# Values estimated by a neural network for known or invented materials

crystal & space group & case & functional & remark & result \\
\hline
Ir$_{3}$MnLa$_{2}$ & R$\bar{3}$m, No. 166 & - & ML-DFT-r2SCAN & - & B$_{0}$ 146 GPa \\
BN & P6$_{3}$/mmc, No. 194 & point defect O$_{N}$ & ML-r²SCAN+rVV10 with HSE06 band edges & further charges may be stable & ε(+/0) − E$_{v}$ 4.49 eV \\
PtNi$_{2}$Cu$_{4}$La$_{2}$ & Imm2, No. 44 & - & ML-DFT-r2SCAN & - & formation energy -0.34 eV atom⁻¹ \\
Pt$_{2}$LaB$_{2}$(112) surface & P4/nmm, No. 129 & - & ML-RPBE & - & RPBE ΔE$_{ads}$(*H) -0.40 eV \\
ordered HfSi$_{1.5}$Sn$_{1.5}$Se$_{8}$ & Cmc2$_{1}$, No. 36 & neutral point defect V$_{Se}$, in the selenium-rich limit & ML-DFT-r2SCAN & - & defect formation energy 1.08 eV \\
Al$_{6}$Sr$_{5}$O$_{14}$ & P2$_{1}$/c, No. 14 & point defect V$_{O}$, at the allowed chemical potentials that minimize its formation energy & ML-r²SCAN with HSE06 band edges & further charges may be stable & energy of defect formation with the Fermi level at the gap centre -0.30 eV \\
CrZn$_{2}$Ge$_{2}$ & Cm, No. 8 & - & ML-DFT-r2SCAN & without LO-TO splitting & highest phonon wavenumber at q = 0 (without LO–TO splitting) 278 cm⁻¹ \\
SrTiO$_{3}$/Ba$_{0.5}$Ca$_{0.5}$HfO$_{3}$ heterojunction grown on NdScO$_{3}$(001) & - & - & an ML model of a dielectric-dependent hybrid + SOC & this method failed a lab check & VBM of SrTiO$_{3}$ relative to Ba$_{0.5}$Ca$_{0.5}$HfO$_{3}$ 0.84 eV \\
I4/mmm Ca$_{2}$ZnN$_{2}$(001)/Fm$\bar{3}$m Cs$_{2}$PbCl$_{6}$(100) & - & - & ML-r²SCAN+rVV10 with HSE06 band edges & - & VBM of Ca$_{2}$ZnN$_{2}$ relative to Cs$_{2}$PbCl$_{6}$ 1.72 eV \\
two-layer AgCSO$_{3}$F$_{3}$ slab & - & - & ML-r²SCAN+rVV10 & this method failed a lab check & ideal work of separation 0.147 J/m^2 \\
Y$_{0.6}$Cd$_{0.4}$O$_{1.3}$/4H-SiC gate stack & - & - & ML-r²SCAN with hybrid band edges & a learned potential made the glass; this method failed a lab check & CBM of Y$_{0.6}$Cd$_{0.4}$O$_{1.3}$ relative to 4H-SiC -1.36 eV \\
CaSnO$_{3}$/Ba$_{0.5}$Pb$_{0.5}$Sn$_{0.25}$Ti$_{0.75}$O$_{3}$ heterojunction grown on K$_{0.5}$Ag$_{0.5}$Ta$_{0.75}$Sb$_{0.25}$O$_{3}$(001) & - & - & an ML model of a dielectric-dependent hybrid + SOC & this method failed a lab check & CBM of Ba$_{0.5}$Pb$_{0.5}$Sn$_{0.25}$Ti$_{0.75}$O$_{3}$ relative to CaSnO$_{3}$ -0.66 eV \\
Ga$_{12}$GeTe$_{8}$Ru$_{3}$Au$_{3}$ & Cm, No. 8 & - & ML-DFT-r2SCAN & - & predicted band gap 0.00 eV \\
Ac3GeO2 & Immm & - & ML-DFT-r2SCAN & - & plasma energy ħω_p (r2SCAN) 3.08 eV \\
ordered K$_{1.5}$Na$_{0.5}$ZrO$_{3}$ & C2/m, No. 12 & - & ML-GW (G0W0@r²SCAN) & - & predicted band gap 6.69 eV \\
BaAg2SnSeS3 & P1 & As on Se's site & ML-r²SCAN+rVV10 with HSE06 band edges & further charges may be stable & ε(0/−) − E$_{v}$ 0.12 eV \\
CsK2Rb3Co2Cl12 & Immm & - & ML-r²SCAN+U+rVV10 & without LO-TO splitting & highest phonon wavenumber at q = 0 (without LO–TO splitting) 324 cm⁻¹ \\
Fm$\bar{3}$m RbF(100) deposited on R$\bar{3}$c Al$_{2}$O$_{3}$(01$\bar{1}$2), lattice match 2 & - & - & ML-r²SCAN+rVV10 & this method failed a lab check & work of separation W$_{sep}$ 0.97 J/m^2 \\
AgBaSb & P6$_{3}$/mmc, No. 194 & point defect V$_{Ba}$ & ML-r²SCAN+rVV10 with HSE06 band edges & further charges may be stable & ε(0/−) − E$_{v}$ 0.00 eV \\
TaNa$_{2}$SbO$_{6}$ & R3, No. 146 & - & ML-DFT-HSE06 & - & predicted band gap 4.81 eV \\
GdB$_{2}$ on CdSe(0001) & - & - & ML-DFT-r2SCAN & - & interface energy E$_{int}$ -0.86 J/m^2 \\
Fm$\bar{3}$m Al(111) deposited on Pna2$_{1}$ BeSiN$_{2}$(100) & - & - & ML-r²SCAN+rVV10 & this method failed a lab check & work of separation W$_{sep}$ 2.12 J/m^2 \\
GaHO₅S & C2/c & - & ML-DFT-r2SCAN & - & electron effective mass 0.49 m₀ \\
Hf$_{2}$PaCrO$_{8}$ & I$\bar{4}$m2, No. 119 & - & ML-r²SCAN+U & - & electron effective mass 3.1 m₀ \\
Y3Tl on amorphous HfO2 & - & - & ML-DFT-r2SCAN & a learned potential made the glass; this method failed a lab check & effective gate work function φ$_{m}$,eff 3.28 eV \\
Sn$_{3}$ThCa$_{7}$Ge$_{3}$N$_{14}$ & P1, No. 1 & - & ML-DFT-r2SCAN & without LO-TO splitting & highest phonon wavenumber at q = 0 (without LO–TO splitting) 783 cm⁻¹ \\
I4/mmm TiGa$_{3}$(112)/Fd$\bar{3}$m ZnGa$_{2}$O$_{4}$(110) interface, lattice match 4 & - & - & ML-r²SCAN+rVV10 with HSE06 band edges & this method failed a lab check & n-type SBH 0.84 eV \\
Si solute in Ni at 600 K & - & - & ML-DFT-r2SCAN & - & segregation free energy at grain boundaries (ΔF$_{seg}$) -0.40 eV \\
ordered In$_{0.875}$Al$_{0.125}$Sb & F$\bar{4}$3m, No. 216 & point defect Sb$_{i}$ & ML-DFT-HSE06 & further charges may be stable & ε(+/0) − E$_{v}$ 0.36 eV \\
Fm-3m KCl(110) on R-3m TlSbTe2(10-14) & - & - & ML-r²SCAN+rVV10 with HSE06 band edges & - & VBM of KCl relative to TlSbTe$_{2}$ -3.54 eV \\
SrCa3Mn4O12 & Pmc21 & - & ML-DFT-r2SCAN & - & predicted band gap 1.19 eV \\
TaSn$_{2}$ on AlGaAs$_{2}$(001) & - & - & ML-DFT-r2SCAN & - & interface energy E$_{int}$ 0.89 J/m^2 \\